{"formula": "KCl(100) [Fm-3m]/CaSc2O4(001) [Pnma] interface", "xc": "ML-r²SCAN+rVV10 with HSE06 band edges", "barrier height for holes going from KCl to CaSc2O4 [eV]": -1.38}
{"formula": "Li3TaV2B6O18", "sg": "P-1, triclinic", "xc": "an ML model of an optimally tuned hybrid with spin-orbit coupling", "predicted band-gap energy [eV]": 5.58}
{"formula": "Ga2Zn3Se6", "sg": "R3, rhombohedral", "case": "pair of Ga_Se and Se_Ga antisite defects, charge: 0", "xc": "ML-r²SCAN", "energy required to interchange two atoms on nearby lattice sites [eV]": 4.63}
{"formula": "Al0.0625Ga0.9375As0.6875P0.3125/Al0.3125Ga0.6875P0.6875Sb0.3125 heterojunction (substrate: GaAs(001))", "xc": "ML-HSE06 with spin–orbit coupling", "remark": "this method failed a lab check", "barrier height for holes going from Al0.0625Ga0.9375As0.6875P0.3125 to Al0.3125Ga0.6875P0.6875Sb0.3125 [eV]": -0.17}
{"formula": "KTaxSb1−xO3 (x = 0.5)/SrSnO3 heterojunction (substrate: Sr0.5Pb0.5Ti0.75Ge0.25O3(001))", "xc": "an ML model of a dielectric-dependent hybrid with spin–orbit coupling", "remark": "this method failed a lab check", "barrier height for holes going from KTa0.5Sb0.5O3 to SrSnO3 [eV]": 0.01}
{"formula": "Sr2NBr(10-14) [R-3m] on a Cu(111) [Fm-3m] substrate, lattice match 2", "xc": "ML-r²SCAN+rVV10", "remark": "this method failed a lab check", "work of separation (WoS) [J/m²]": 1.24}
{"formula": "AlCuGe2S6", "sg": "P-1, triclinic", "xc": "ML-r²SCAN+rVV10", "electron band mass [m_0]": 0.57}
{"formula": "Ni4Zn6Li10S15", "sg": "P42/nmc, tetragonal", "case": "(101) surface plane, from the bulk band edges", "xc": "ML-r²SCAN", "E_vac − E_VBM [eV]": 4.88}